Approximate values from a learned model for real and hypothetical materials:

Ba2CaTe3 (P-3m1), Mg on Te's site, in the growth that favours it most; ML-r2SCAN+rVV10 with HSE06 band edges (remark: further charges may be stable); formation energy with Fermi level at valence band top (charge +1) 0.46 eV
Ga2S5 (Iba2), Br_{S}, under the most favorable growth conditions for the defect; ML-r2SCAN+rVV10 with HSE06 band edges (remark: further charges may be stable); formation energy with Fermi level at valence band top (charge +1) 0.46 eV
RuO2 (Pbcn), interstitial O, in the growth that favours it most; ML-r2SCAN with HSE06 band edges (remark: further charges may be stable); formation energy with Fermi level at valence band top (charge +1) 2.77 eV
ZnCdS2 (Pmc21), Li_{Cd}, under the most favorable growth conditions for the defect; ML-r2SCAN with HSE06 band edges (remark: further charges may be stable); formation energy with Fermi level at valence band top (charge +1) 1.13 eV
CdZnSe2 (Pmn21), Li on Cd's site, in the growth that favours it most; ML-r2SCAN+rVV10 with HSE06 band edges (remark: further charges may be stable); formation energy with Fermi level at valence band top (charge +1) 1.28 eV
La2O3 (Pnma), N on O's site, in the growth that favours it most; ML-r2SCAN with HSE06 band edges (remark: further charges may be stable); formation energy with Fermi level at valence band top (charge +1) -0.25 eV
ZnNaP (P4/nmm), Y_{Na}, under the most favorable growth conditions for the defect; ML-r2SCAN with HSE06 band edges (remark: further charges may be stable); formation energy with Fermi level at valence band top (charge +1) 1.22 eV
MoErO4Cl (C2/m), Cl_{O}, under the most favorable growth conditions for the defect; ML-r2SCAN with HSE06 band edges (remark: further charges may be stable); formation energy with Fermi level at valence band top (charge +1) -0.61 eV
Ga2SiO (I-42d), Si_{Ga}, under the most favorable growth conditions for the defect; ML-r2SCAN with HSE06 band edges (remark: further charges may be stable); formation energy with Fermi level at valence band top (charge +1) 0.51 eV
Cd4TeSe3 (P-43m), In_{Cd}, under the most favorable growth conditions for the defect; ML-r2SCAN+rVV10 with HSE06 band edges (remark: further charges may be stable); formation energy with Fermi level at valence band top (charge +1) -1.09 eV
InBa2O3F (P4/nmm), vanadium at the In position, under the most favorable growth conditions for the defect; ML-r2SCAN with HSE06 band edges (remark: further charges may be stable); formation energy with Fermi level at valence band top (charge +1) -1.28 eV
In2Ag2SeS3 (C2), F_{Se}, under the most favorable growth conditions for the defect; ML-r2SCAN+rVV10 with HSE06 band edges (remark: further charges may be stable); formation energy with Fermi level at valence band top (charge +1) 0.36 eV
zirconium(IV) nitride (Cmcm), N_{Zr}, under the most favorable growth conditions for the defect; ML-r2SCAN with HSE06 band edges (remark: further charges may be stable); formation energy with Fermi level at valence band top (charge +1) 5.87 eV
Sn2SiAs3 (C2/m), As vacancy, in the growth that favours it most; ML-r2SCAN+rVV10 with HSE06 band edges (remark: further charges may be stable); formation energy with Fermi level at valence band top (charge +1) 1.82 eV
C13H14N4O3S (P-1), Te on H's site, in the growth that favours it most; ML-r2SCAN+rVV10 with HSE06 band edges (remark: further charges may be stable); formation energy with Fermi level at valence band top (charge +1) 0.52 eV